Surrogate-model predictions

Calculations on Pnma YScO3(100) on Fm-3m Mg2Si(110) with ML-predicted r2SCAN+rVV10 yield a work of separation of 1.26 J/m². Calculations on a Co(100) [Fm-3m]/ScNbO4(110) [P2/c] junction with ML-predicted r2SCAN+rVV10 (remark: this method failed a lab check: work of separation) yield a work of separation of 1.3 J/m². Calculations on P4/mbm Nb3B2(110) on Fddd TiSi2(010) with ML-predicted r2SCAN+rVV10 yield a work of separation of 3.52 J/m². Calculations on a MoP(0001) [P-6m2]/BaS3(001) [P-421m] junction with ML-predicted r2SCAN+rVV10 (remark: this method failed a lab check: work of separation) yield a work of separation of 3.84 J/m². Calculations on Mo(110) on NaTaO3(001) (orthorhombic perovskite structure) with ML-predicted r2SCAN+rVV10 (remark: this method failed a lab check: a work of adhesion's change between two substrates) yield a work of separation of 1.89 J/m². With ML-predicted r2SCAN+rVV10, we obtain for the interface between Cd(0001) and B-ended ScB2(0001) (remark: this method has passed no lab check, and failed one on pairs that react) a work of separation of 2.15 J/m². Calculations on an InAs(110) [F-43m]/Cu2CdGeTe4(001) [I-42m] junction with ML-predicted r2SCAN+rVV10 yield a work of separation of 0.47 J/m². With ML-predicted r2SCAN+rVV10, we obtain for a LaZn5(0001) [P6/mmm]/Rb2Se(111) [Fm-3m] junction (remark: this method failed a lab check: work of separation) a work of separation of 0.71 J/m².